ML-r2SCAN gives Ti3Mn4NbRu4 (P3m1) a Drude plasma frequency of 2.33 eV.

ML-r2SCAN gives PdTe4 (P-3m1) a Drude plasma frequency of 6.29 eV.

ML-r2SCAN gives Ca3YSi2Ru4 (I-42m) a Drude plasma frequency of 2.64 eV.

ML-r2SCAN predicts that ZrAg6Al3 (P21/m) has a Drude plasma frequency of 3.55 eV.

ML-r2SCAN predicts that ScAl3Fe3CoGe8 (I-42m) has a Drude plasma frequency of 1.64 eV.

ML-r2SCAN predicts that Sr2RhIrC2 (Pmmm) has a Drude plasma frequency of 4.64 eV.

ML-r2SCAN predicts that CaIrGe2 (Cmcm) has a Drude plasma frequency of 4.60 eV.

ML-r2SCAN predicts that Ca2AlIrO6 (Fm-3m) has a Drude plasma frequency of 2.11 eV.

ML-r2SCAN gives VMnAlC (P-3m1) a Drude plasma frequency of 3.04 eV.

ML-r2SCAN gives CaSr2Si (Cmcm) a Drude plasma frequency of 1.16 eV.

ML-r2SCAN+U predicts that Sr2MnFeO6 (Fm-3m) has a Drude plasma frequency of 2.79 eV.

ML-r2SCAN gives Y12Te7Se14S3 (P1) a Drude plasma frequency of 3.81 eV.